At the ML-r2SCAN+rVV10 level, 1L-α-In2Se3 (tetrahedral In down) on a NbN(100) electrode shows a rigid work of separation of 1.47 J m⁻².

At the ML-r2SCAN+rVV10 level, 1L-BiOBr on an AuIn2(111) electrode shows a rigid work of separation of 0.28 J m⁻².

At the ML-r2SCAN+rVV10 level, 1L-WSi2N4 on a Sn(101) electrode shows a rigid work of separation of 0.29 J m⁻².

At the ML-r2SCAN+rVV10 level, 1L-h-BN on a Ca2N electrode shows a rigid work of separation of 0.42 J m⁻².

At the ML-r2SCAN+rVV10 level, monolayer Sb2Te3 on TaN(100) shows a rigid work of separation of 1.86 J m⁻².

According to ML-r2SCAN+rVV10, 1L-SnO on a W(110) electrode has a rigid work of separation of 1.87 J m⁻².

According to ML-r2SCAN+rVV10, 1L-BiOI on a NiSi2(110) electrode has a rigid work of separation of 0.29 J m⁻².

According to ML-r2SCAN+rVV10, 1L-GaSe on a NiSi2(111) electrode has a rigid work of separation of 0.32 J m⁻².

At the ML-r2SCAN+rVV10 level, monolayer α-In2Se3 (octahedral In down) on TaN(100) shows a rigid work of separation of 2.91 J m⁻².

According to ML-r2SCAN+rVV10, 1L-ZrNCl on a CoSi2(110) electrode has a rigid work of separation of 0.26 J m⁻².

According to ML-r2SCAN+rVV10, 1L-MoSe2 on a Pd(111) electrode has a rigid work of separation of 1.32 J m⁻².

According to ML-r2SCAN+rVV10, 1L-phosphorene on a Pt(111) electrode has a rigid work of separation of 2.96 J m⁻².

At the ML-r2SCAN+rVV10 level, 1L-BiOBr on a RuAl(110) electrode shows a rigid work of separation of 0.51 J m⁻².

At the ML-r2SCAN+rVV10 level, monolayer PbI2 on Fe(110) shows a rigid work of separation of 1.32 J m⁻².

According to ML-r2SCAN+rVV10, 1L-WSSe (Se side down) on an Os(0001) electrode has a rigid work of separation of 1.15 J m⁻².

At the ML-r2SCAN+rVV10 level, monolayer MoSe2 on Ta2Se shows a rigid work of separation of 0.35 J m⁻².

According to ML-r2SCAN+rVV10, 1L-GaSe on a Fe(100) electrode has a rigid work of separation of 1.81 J m⁻².

At the ML-r2SCAN+rVV10 level, 1L-TiS3 on a Re(10-10) electrode shows a rigid work of separation of 5.09 J m⁻².

According to ML-r2SCAN+rVV10, monolayer GeS on VTe2 has a rigid work of separation of 0.32 J m⁻².

According to ML-r2SCAN+rVV10, 1L-GaTe on a CoSi2(111) electrode has a rigid work of separation of 0.33 J m⁻².

At the ML-r2SCAN+rVV10 level, monolayer GaTe on Td-MoTe2 shows a rigid work of separation of 0.22 J m⁻².

According to ML-r2SCAN+rVV10, 1L-TiS3 on a Bi(0001) electrode has a rigid work of separation of 0.35 J m⁻².

According to ML-r2SCAN+rVV10, 1L-GaTe on a Sb(01-12) electrode has a rigid work of separation of 0.29 J m⁻².

At the ML-r2SCAN+rVV10 level, 1L-MoTe2 on a Pt(111) electrode shows a rigid work of separation of 1.41 J m⁻².